ML estimates for real and hypothetical materials (not first-principles results):

With ML-r²SCAN, we obtain for monoclinic Y2HgTeO3 in No. 14 a mean lattice thermal conductivity with one isotope of each element at 300 K by the Boltzmann equation in r2SCAN of 2.52 W/(m K).
Calculations on monoclinic CaZnTi2O6 in No. 15 (at 300 kelvin) with ML-r²SCAN yield an isotopically pure lattice thermal conductivity of 3.4 W/(m K).
With ML-r²SCAN, we obtain for monoclinic AgHo3Ir2O8F2 in No. 15 (at 300 kelvin) an isotopically pure lattice thermal conductivity of 3.02 W/(m K).
Calculations on rhombohedral FrBiF6 in No. 148 (at 300 kelvin) with ML-r²SCAN yield an isotopically pure lattice thermal conductivity of 0.64 W/(m K).
Calculations on tetragonal BeGaAlSe4 in No. 82 with ML-r²SCAN yield a mean lattice thermal conductivity with one isotope of each element at 300 K by the Boltzmann equation in r2SCAN of 13.7 W/(m K).
With ML-r2SCAN+rVV10, we obtain for cubic Sc3Cr4GaAg4Se6S8 in No. 216 a mean lattice thermal conductivity with one isotope of each element at 300 K by the Boltzmann equation in r2SCAN of 1.32 W/(m K).
Calculations on Ca2BiGaO6 in R3 (temperature: 300) with ML-r²SCAN yield a mean lattice thermal conductivity with one isotope of each element at 300 K by the Boltzmann equation in r2SCAN of 5.2 W/(m K).
With ML-r²SCAN, we obtain for cubic FrVN2 in No. 227 (at 300 kelvin) an isotopically pure lattice thermal conductivity of 7.0 W/(m K).
Calculations on trigonal Mg3B2I12 in No. 147 with ML-r2SCAN+rVV10 yield a mean lattice thermal conductivity with one isotope of each element at 300 K by the Boltzmann equation in r2SCAN of 0.37 W/(m K).
With ML-r²SCAN, we obtain for BeSc2Se4 in Fd-3m (temperature: 300) a mean lattice thermal conductivity with one isotope of each element at 300 K by the Boltzmann equation in r2SCAN of 7.8 W/(m K).
Calculations on Ca2P2Se6 in P21/c (at 300 K) with ML-r²SCAN yield an isotopically pure lattice thermal conductivity of 0.91 W/(m K).
Calculations on monoclinic Rb2PdF4 in No. 12 (at 300 kelvin) with ML-r²SCAN yield an isotopically pure lattice thermal conductivity of 1.17 W/(m K).
Calculations on monoclinic Zn2In2Te5 in No. 5 (at 300 kelvin) with ML-r2SCAN+rVV10 yield an isotopically pure lattice thermal conductivity of 3.5 W/(m K).
With ML-r2SCAN+rVV10, we obtain for trigonal Ca3B2As3P in No. 164 (at 300 kelvin) an isotopically pure lattice thermal conductivity of 5.5 W/(m K).
With ML-r2SCAN+rVV10, we obtain for monoclinic Sr3Ca2H15RuRh in No. 8 a mean lattice thermal conductivity with one isotope of each element at 300 K by the Boltzmann equation in r2SCAN of 5.4 W/(m K).
With ML-r²SCAN, we obtain for rhombohedral BaCa2V2O8 in No. 148 (at 300 kelvin) an isotopically pure lattice thermal conductivity of 2.03 W/(m K).